crystal & space group & theory & result \\
\hline
Fr2TaH7 & C2/c & ML-r2SCAN with spin–orbit coupling & linear spin-splitting coefficient for holes 0.0000 eV Å \\
Ir$_2$InSn & Pnma & ML-r²SCAN & DOS at the Fermi level 0.408 per eV per atom \\